Crystal & Space group & System & Theory & Remark & Result \\
\hline
orthorhombic BeLuKSe3 & Cmcm & - & ML-HSE06 & - & estimated band gap Eg 3.02 eV \\
monoclinic HgCs2GeO4(11-2) slab & C2/c & - & ML-r2SCAN+rVV10 & - & surface formation energy 0.41 J/m2 \\
sodium(110)/silica(101) (α-cristobalite structure) & - & - & ML-r2SCAN+rVV10 with HSE06 band edges & - & n-type Schottky barrier height 2.02 eV \\
interface between MoRh and a-HfO2, interfacial oxygen 7 nm⁻² & - & - & ML-r2SCAN & a learned potential made the glass & unrelaxed work of separation 2.61 J/m2 \\
tetragonal Rh2NiCrZr2 & I4mm & - & ML-r2SCAN & - & estimated band gap Eg 0.00 eV \\
hexagonal WSc2O5 & P63/mmc & - & ML-r2SCAN+rVV10 & - & formation energy -3.06 eV atom⁻¹ \\
monoclinic SnMgK2O4 & Pc & temperature: 300 & ML-r2SCAN & - & mean κ_lat at 300 K with no phonon–isotope scattering (r2SCAN phonon BTE) 1.74 W m-1 K-1 \\
tetragonal YPbS2Cl & I4mm & - & ML-r2SCAN+rVV10 & - & estimated band gap Eg 1.80 eV \\
cubic hafnium carbide(331) slab & Fm-3m & - & ML-RPBE & - & energy of chlorine adsorption with the revised Perdew–Burke–Ernzerhof (RPBE) functional -1.83 eV \\
amorphous Hf62Zr25Y9Si4 oxide & - & - & ML-r2SCAN with HSE06's shift & a learned potential made the glass; this method failed a lab check & estimated band gap energy by the Tauc method 5.33 eV \\
ThCuIn & F-43m & (210) surface & ML-r2SCAN & - & surface formation energy 1.41 J/m2 \\
Ca3Al2As4 & C2/c & Li on Ca's site & ML-HSE06 & further charges may be stable & E(0/−) - E_VBM 0.00 eV \\
trigonal Ga2Rh3Sc & P-3m1 & - & ML-r2SCAN & - & formation energy -0.96 eV atom⁻¹ \\
rhombohedral Sr6N2Se3(11-20) slab & R-3c & - & ML-r2SCAN & - & ionization potential 3.22 eV \\
non-crystalline Ga46S12Se42 & - & - & ML-r2SCAN+rVV10 & a learned potential made the glass & mass density (ρ) 4.62 g/cm³ \\
Na5LaW4O16 & I41/a & - & ML-r2SCAN & - & hole eff. mass 14.3 m_0 \\
tetragonal CaCe2O2Se2 & P42/nmc & at 300 K & ML-r2SCAN & - & lattice contribution to thermal conductivity in the isotopically pure limit 4.0 W m-1 K-1 \\
YCuCdZnTe4 & R3m & - & ML-r2SCAN+rVV10 & - & formation energy -0.72 eV atom⁻¹ \\
VPd3/zinc oxide (10-10) metal-semiconductor junction & - & - & ML-r2SCAN with HSE06 band edges & this method failed a lab check & n-type Schottky barrier height -0.13 eV \\
Nb3Rh2 & R-3m & (01-15) surface & ML-r2SCAN & - & vacuum work function 4.34 eV \\
orthorhombic Ge8H5N5 & Cmcm & - & ML-r2SCAN+rVV10 & - & formation energy -0.10 eV atom⁻¹ \\
rhombohedral Ga3C & R-3m & - & ML-r2SCAN & - & compression modulus 92 GPa \\
orthorhombic Rh3BO6 & Pnma & - & ML-r2SCAN & - & compression modulus 250 GPa \\
trigonal FeAl3Sr15N14 & P3 & - & ML-r2SCAN & - & average electron effective mass 1.09 m_0 \\